A machine-learned model estimated all of the following values to approximate the stated functional; they are not calculations or measurements. Some random noise has been added.

At the ML-r2SCAN+rVV10 level, the relaxed work of separation (impurity left on the energetically preferred surface) for the Mo(110)/BaO-ended cubic perovskite-type BaTiO3(001) junction incorporating H impurities at 1.3e15 cm⁻² (remark: this method failed a lab check: a work of adhesion's change between two substrates) is about 0.7 J/m².
The ML-r2SCAN+rVV10 number for the work of adhesion (energy per area to part the interface into relaxed surfaces, leaving the impurity where the energy is lower) of the Ag(111)/SiO2(111) (α-cristobalite structure) junction incorporating S at an areal density of 6.7 nm^-2 (remark: this method failed a lab check: a work of adhesion's change between two substrates) is 0.26 J/m².
Method: ML-r2SCAN; property: relaxed film-substrate work of separation; structure: the Co(0001)/CaF2(111) (fluorite structure) interface with F at 7.9 atoms per nm² (remark: not checked against measurements); value: 0.51 J/m².
The entry for NiAl(110) deposited over 13.1 S atoms per square nanometre on Sc-ended aluminium diboride-type ScB2(11-21) (remark: this method has passed no lab check, and failed one on pairs that react) records the ML-r2SCAN+rVV10 relaxed separation work as 2.5 J/m2.
For the Tl(0001)/delafossite-type PtCoO2(11-20) interface after the addition of N at a coverage of 1/2 ML (remark: this method has passed no lab check, and failed one on pairs that react), we find the ML-r2SCAN+rVV10 relaxed film-substrate work of separation to be about 1.4 J/m2.
For a system consisting of a film of Ni(001) on TaN(001) (rock salt structure) with 2.1 atoms/nm² of H at the interface (remark: this method has passed no lab check, and failed one on pairs that react), the ML-r2SCAN+rVV10 relaxed work of separation (impurity left on the energetically preferred surface) is 3.4 J/m2.
In this work, the impurity-modified work of separation for monoclinic tungsten trioxide-type WO3(010) coated with Re(0001), with Si impurities at 9.0e14 cm⁻² at the boundary (remark: this method failed a lab check: a work of adhesion's change between two substrates) at the ML-r2SCAN+rVV10 level is 1.1 J/m².
According to ML-r2SCAN+rVV10, the work of adhesion (energy per area to part the interface into relaxed surfaces, leaving the impurity where the energy is lower) for Ir(111) on KCl(001) (rock salt structure) with 8.2e14 atoms/cm² of N between them (remark: this method failed a lab check: a work of adhesion's change between two substrates) equals 0.4 J/m².
[ML-r2SCAN+rVV10] The interfacial work of separation for an interface holding 0.89 ML of O between Tl(0001) and Ti-ended Ti2AlN(0001) (211 MAX structure) (remark: this method has passed no lab check, and failed one on pairs that react) is about 0.6 J/m².
The ML-r2SCAN+rVV10 value of the work of separation (relaxed, with the impurity staying on whichever surface gives the lower energy) for the NiAl(110)/anti-CdI2-type Ta2C(01-12) stack with 1/2 ML of Mn between the layers (remark: this method has passed no lab check, and failed one on pairs that react) is 3.8 J/m².
With the ML-r2SCAN functional, the relaxed film-substrate work of separation for Ir(001) on Y2O3(110) (bixbyite structure) with 8.8e14 atoms/cm² of H between them (remark: not checked against measurements) works out to 1.19 J/m².
For Pd(111) on Pt-ended delafossite-type PtCoO2(0001) with 6.3 O atoms per square nanometre between them (remark: this method has passed no lab check, and failed one on pairs that react), we find the ML-r2SCAN+rVV10 work of adhesion (energy per area to part the interface into relaxed surfaces, leaving the impurity where the energy is lower) to be about 3.4 J/m².
The predicted work of separation (relaxed separated slabs minus the joined interface, per unit area, with the impurity on its preferred side) for the interface between Pd(111) and ZrO2(111) (baddeleyite structure) containing O at 8.1 atoms per nm² (remark: not checked against measurements), using ML-r2SCAN, is 0.4 J/m².
For a system consisting of Hf(0001) on rock salt-type LiCl(001) with N at an areal density of 14.0 nm^-2 trapped beneath the film (remark: not checked against measurements), the ML-r2SCAN interfacial work of separation is 0.1 J/m2.
ML-r2SCAN impurity-modified work of separation for Ta(110) on molybdenum disilicide-type WSi2(101) with Cr at 7.4 atoms per nm² where the two meet (remark: not checked against measurements): 4.0 J/m².
Density functional theory with ML-r2SCAN puts the work of separation (relaxed separated slabs minus the joined interface, per unit area, with the impurity on its preferred side) for Pt(111) deposited over 11.2 atoms/nm² of Si on CeO2(111) (fluorite structure) (remark: not checked against measurements) at 1.59 J/m².
